Surrogate-model predictions

crystal; symmetry; case; functional; remark; result
sinoite (disilicon dinitride oxide); -; Li_Si-B_Si associate; ML-predicted HSE06; shallow levels aren't counted; donor level (+1/0) above E_v 0.58 eV
hexagonal gallium(III) nitride; -; V_Ga-Y_Ga associate; surrogate HSE06; -; pair binding energy for Fermi energy at the conduction band edge (> 0 is attractive) 0.57 eV
2H-molybdenum(IV) sulfide; -; O_S-Ca_Mo associate; estimated HSE06; -; pair binding energy for Fermi energy at the conduction band edge (> 0 is attractive) 0.76 eV
zinc-blende ZnSe; F-43m; interstitial C next to interstitial Co; surrogate HSE06; shallow levels aren't counted; donor ionization energy (+1/0) 0.99 eV
cubic indium sesquioxide; -; N_i-F_i associate; ML-predicted HSE06; shallow levels aren't counted; double acceptor level (-1/-2) below E_c 0.01 eV
indium gallium zinc oxide; P2/m, No. 10; Re_Ga-Lu_Ga associate, an ordered alloy; ML-predicted HSE06; -; pair binding energy for neutral defects (> 0 is attractive) 0.19 eV
c-elemental silicon; -; Pd_Si-B_Si associate; ML-estimated HSE06; -; pair binding energy for Fermi energy at mid-gap (> 0 is attractive) 0.23 eV
ordered Hf0.5Zr0.5O2; Pc, No. 7; Ca_Zr-B_Hf associate, an ordered alloy; estimated HSE06; -; pair binding energy for B_Hf[-1] + Ca_Zr[0] → (B_Hf-Ca_Zr)[-1] (> 0 is attractive) 1.52 eV
monoclinic zirconium oxide; -; Ta_i diffusion, charge state +1; surrogate HSE06; -; migration barrier 2.77 eV
zinc-blende carborundum; -; Na_i-S_C associate; ML-estimated HSE06; -; pair binding energy for S_C[+2] + Na_i[+1] → (S_C-Na_i)[+3] (> 0 is attractive) -0.99 eV
GaP; F-43m; Cd migration by the vacancy mechanism, zinc-blende, on Ga's site, paired with a vacancy of Ga, charge -4; surrogate r²SCAN; -; migration barrier 2.11 eV
HfO2; Pca21; Al on Hf's site next to Be on Hf's site; ML-estimated HSE06; -; pair binding energy for Al_Hf[-1] + Be_Hf[-2] → (Al_Hf-Be_Hf)[-3] (> 0 is attractive) 0.05 eV
zinc-blende indium(III) phosphide; F-43m, No. 216; Cu_i-V_In associate; ML-HSE06; shallow levels aren't counted; double acceptor level (-1/-2) above E_v 0.62 eV
bulk 2H-tungsten(IV) selenide; -; I_i diffusion, charge state +1; ML-predicted r²SCAN; -; migration barrier 1.33 eV
anatase titania; I41/amd, No. 141; V_Ti-Se_O associate; estimated HSE06; shallow levels aren't counted; transition level (+4/+2) above E_v 1.88 eV
β-trisilicon tetranitride; P63/m, No. 176; K_i-Fe_Si associate; ML-HSE06; -; pair binding energy for Fe_Si[-2] + K_i[+1] → (Fe_Si-K_i)[-1] (> 0 is attractive) 1.88 eV
zinc-blende cadmium(II) telluride; -; diffusion of the Ta_Cd-V_Cd complex, charge state -2; ML-r²SCAN; -; migration barrier 1.43 eV
wurtzite beryllia; P63mc, No. 186; N_i-Fe_Be associate; ML-predicted HSE06; shallow levels aren't counted; transition level (-1/-3) above E_v 7.23 eV
diamond (carbon); -; Li_i-Lu_C associate; estimated HSE06; -; pair binding energy for Lu_C[+1] + Li_i[+1] → (Lu_C-Li_i)[+2] (> 0 is attractive) 1.36 eV
zinc-blende gallium(III) arsenide; F-43m, No. 216; Te_As-Al_Ga associate; surrogate HSE06; -; pair binding energy for neutral defects (> 0 is attractive) -0.01 eV
α-quartz SiO2; P3221; interstitial K next to interstitial K; estimated HSE06; -; pair binding energy for Fermi energy at the conduction band edge (> 0 is attractive) -0.3 eV
fluorite-type calcium difluoride; -; diffusion of the Si_Ca-V_Ca complex, charge state -2; surrogate r²SCAN; -; migration barrier 1.67 eV
zircon-type hafnium orthosilicate; -; I_i diffusion, charge state -1; ML-predicted HSE06; -; migration barrier 0.26 eV
monoclinic gallia; -; Fe_i-S_O associate; estimated HSE06; -; pair binding energy for Fermi energy at the conduction band edge (> 0 is attractive) 0.05 eV
rutile SnO2; P42/mnm; Cu on Sn's site next to Mg on Sn's site; ML-HSE06; shallow levels aren't counted; acceptor ionization energy (0/-1) 0.95 eV
wurtzite aluminium nitride; P63mc, No. 186; Ni_i-N_i associate; estimated HSE06; -; pair binding energy for N_i[0] + Ni_i[+1] → (N_i-Ni_i)[+1] (> 0 is attractive) 1.3 eV
bixbyite scandium(III) oxide; -; C_i diffusion, charge state +2; ML-predicted HSE06; -; migration barrier 1.81 eV
α-aluminium oxide; R-3c, No. 167; S_O-Be_Al associate; surrogate HSE06; -; pair binding energy for Fermi energy at the conduction band edge (> 0 is attractive) 0.65 eV
zinc-blende boron monoarsenide; -; diffusion of the Nb_B-V_B complex, charge state -1; surrogate r²SCAN; -; migration barrier 3.9 eV
hexagonal lanthanum(III) oxide; -; Ag_i diffusion, charge state 0; ML-estimated HSE06; -; migration barrier 0.69 eV
rock-salt magnesia; -; diffusion of the As_O-V_O complex, charge state +1; ML-estimated r²SCAN; -; migration barrier 2.98 eV
tetragonal stannous oxide; -; Lu_i diffusion, charge state +3; surrogate r²SCAN; -; migration barrier 1.1 eV